Estimates, from a fitted model

For each compound: ML-estimated refractive index; ML-estimated band gap [eV]; ML-estimated Debye temperature [K]; ML-estimated thermal conductivity [W/(m K)]
LiEuAs<sub>2</sub>H<sub>4</sub>CO<sub>7</sub> (P2<sub>1</sub>/c), 1.7 3.4 320 1.4
Fe<sub>2</sub>Nb<sub>2</sub>Mn<sub>3</sub>Se<sub>3</sub>O<sub>17</sub>, 2.1 2.1 380 1.8
ZnTl<sub>2</sub>Se<sub>2</sub>O<sub>14</sub>H<sub>12</sub>, 1.6 4.3 230 0.78
HoHSeO5, 1.7 4.9 360 1.8
Ta<sub>4</sub>Dy<sub>2</sub>BaSeO<sub>13</sub>, 2.3 2.5 360 1.8
Fe<sub>2</sub>CaH<sub>2</sub>SeO<sub>8</sub>, 1.9 2.2 440 2.7
BiTi<sub>2</sub>LiO<sub>6</sub>, 2.4 3.3 430 1.8
Bi<sub>2</sub>Se<sub>3</sub>O<sub>12</sub>, 2.0 3.6 260 1.4